{"compound": "Sn impurity in Al at T = 500 K", "method": "ML-DFT-r2SCAN", "grain boundary segregation free energy [eV]": -0.67}
{"compound": "Sr in Ag at 450 K", "method": "ML-DFT-r2SCAN", "grain boundary segregation free energy [eV]": -0.97}
{"compound": "Hg impurity in Cu at T = 500 K", "method": "ML-DFT-r2SCAN", "grain boundary segregation free energy [eV]": -0.54}
{"compound": "La impurity in Ag at T = 600 K", "method": "ML-DFT-r2SCAN", "grain boundary segregation free energy [eV]": -0.93}
{"compound": "P in Ti at 400 K", "method": "ML-DFT-r2SCAN", "grain boundary segregation free energy [eV]": -0.69}
{"compound": "Zr impurity in Pt at T = 400 K", "method": "ML-DFT-r2SCAN", "grain boundary segregation free energy [eV]": -0.26}
{"compound": "Sc impurity in Al at T = 850 K", "method": "ML-DFT-r2SCAN", "grain boundary segregation free energy [eV]": -0.36}
{"compound": "Se impurity in Cu at T = 850 K", "method": "ML-DFT-r2SCAN", "grain boundary segregation free energy [eV]": -0.78}
{"compound": "K impurity in Ni at T = 400 K", "method": "ML-DFT-r2SCAN", "grain boundary segregation free energy [eV]": -2.03}
{"compound": "Nb impurity in W at T = 550 K", "method": "ML-DFT-r2SCAN", "grain boundary segregation free energy [eV]": -0.34}
{"compound": "N impurity in Co at T = 500 K", "method": "ML-DFT-r2SCAN", "grain boundary segregation free energy [eV]": -0.66}
{"compound": "Si impurity in Co at T = 800 K", "method": "ML-DFT-r2SCAN", "grain boundary segregation free energy [eV]": -0.28}
{"compound": "N impurity in Ru at T = 700 K", "method": "ML-DFT-r2SCAN", "grain boundary segregation free energy [eV]": -1.12}
{"compound": "Ga impurity in Cu at T = 650 K", "method": "ML-DFT-r2SCAN", "grain boundary segregation free energy [eV]": -0.23}
{"compound": "Hg impurity in Rh at T = 600 K", "method": "ML-DFT-r2SCAN", "grain boundary segregation free energy [eV]": -0.71}
{"compound": "Cd impurity in Ir at T = 600 K", "method": "ML-DFT-r2SCAN", "grain boundary segregation free energy [eV]": -0.81}
{"compound": "Cl impurity in Ta at T = 750 K", "method": "ML-DFT-r2SCAN", "grain boundary segregation free energy [eV]": -1.91}
{"compound": "Mn impurity in Ta at T = 450 K", "method": "ML-DFT-r2SCAN", "grain boundary segregation free energy [eV]": -0.71}
{"compound": "Li impurity in Cu at T = 500 K", "method": "ML-DFT-r2SCAN", "grain boundary segregation free energy [eV]": -0.25}
{"compound": "Hf in Cu at 500 K", "method": "ML-DFT-r2SCAN", "grain boundary segregation free energy [eV]": -0.86}
{"compound": "In impurity in Ag at T = 550 K", "method": "ML-DFT-r2SCAN", "grain boundary segregation free energy [eV]": -0.13}
{"compound": "La impurity in Ru at T = 600 K", "method": "ML-DFT-r2SCAN", "grain boundary segregation free energy [eV]": -1.61}
{"compound": "Ti impurity in Au at T = 550 K", "method": "ML-DFT-r2SCAN", "grain boundary segregation free energy [eV]": -0.14}
{"compound": "Li impurity in Pd at T = 450 K", "method": "ML-DFT-r2SCAN", "grain boundary segregation free energy [eV]": -0.03}
{"compound": "Fe impurity in Cu at T = 650 K", "method": "ML-DFT-r2SCAN", "grain boundary segregation free energy [eV]": -0.14}
{"compound": "Ru impurity in Ni at T = 700 K", "method": "ML-DFT-r2SCAN", "grain boundary segregation free energy [eV]": -0.23}
{"compound": "S impurity in Pt at T = 600 K", "method": "ML-DFT-r2SCAN", "grain boundary segregation free energy [eV]": -1.21}
{"compound": "H impurity in Au at T = 400 K", "method": "ML-DFT-r2SCAN", "grain boundary segregation free energy [eV]": -0.15}
{"compound": "Al impurity in Pt at T = 600 K", "method": "ML-DFT-r2SCAN", "grain boundary segregation free energy [eV]": -0.01}
{"compound": "C impurity in Ni at T = 600 K", "method": "ML-DFT-r2SCAN", "grain boundary segregation free energy [eV]": -0.81}
{"compound": "Ta impurity in Ti at T = 500 K", "method": "ML-DFT-r2SCAN", "grain boundary segregation free energy [eV]": -0.21}
{"compound": "Si in Ni at 550 K", "method": "ML-DFT-r2SCAN", "grain boundary segregation free energy [eV]": -0.41}